Machine-learning estimates, not calculations

sinoite (Si2N2O), Ti_{Si}–As_{O} pair / ML-predicted HSE06 / binding energy (positive if they attract) (As_O(-1) + Ti_Si(-2) → As_O–Ti_Si(-3)): -0.7 eV
tetragonal GeO2, V_{O}–Ta_{Ge} pair / surrogate HSE06 / binding energy (positive if they attract) (Ta_Ge(+1) + v_O(+2) → Ta_Ge–v_O(+3)): -0.81 eV
rutile TiO2, N_{O}–Cl_{O} pair / surrogate HSE06 / binding energy (positive if they attract) (between neutral defects): 2.22 eV
alpha-SnO [P4/nmm, tetragonal], Li_{Sn}–Ga_{Sn} pair / ML-HSE06 / binding energy (positive if they attract) (Ga_Sn(+1) + Li_Sn(-1) → Ga_Sn–Li_Sn(0)): 0.33 eV
GaAs, Na_{i}–F_{i} pair / ML-predicted HSE06 / binding energy (positive if they attract) (Fermi level at the conduction band's bottom): 0.53 eV
monoclinic HfO2 [P21/c, monoclinic], Re_{Hf}–Al_{Hf} pair / estimated HSE06 / binding energy (positive if they attract) (Fermi level at the conduction band's bottom): -0.31 eV
α-Al2O3, Te_{O}–N_{O} pair / estimated HSE06 / binding energy (positive if they attract) (N_O(+2) + Te_O(+2) → N_O–Te_O(+4)): 1.2 eV
zircon-type ZrSiO4, F_{i}–Cl_{O} pair / ML-HSE06 / binding energy (positive if they attract) (Cl_O(+1) + F_i(+1) → Cl_O–F_i(+2)): 0.9 eV
α-quartz SiO2, F_{i}–As_{O} pair / surrogate HSE06 / binding energy (positive if they attract) (Fermi level at the conduction band's bottom): -0.42 eV
BN [F-43m, cubic], Ni_{i}–V_{B} pair / ML-HSE06 / binding energy (positive if they attract) (between neutral defects): 6.25 eV
GaN, W_{Ga}–C_{Ga} pair / surrogate HSE06 / binding energy (positive if they attract) (C_Ga(+1) + W_Ga(0) → C_Ga–W_Ga(+1)): 0.78 eV
tetragonal SrTiO3 [I4/mcm], Fe on Ti's site next to Te on O's site / ML-predicted HSE06 / binding energy (positive if they attract) (Fe_Ti(-1) + Te_O(+4) → Fe_Ti–Te_O(+3)): 0.74 eV